a-Lu–Zr–Al–O (20.6 at.% Lu, 12.7 at.% Zr, 4.1 at.% Al and 62.5 at.% O) / ML-r2SCAN+rVV10 (remark: a learned potential made the glass) / formation energy: -3.68 eV atom⁻¹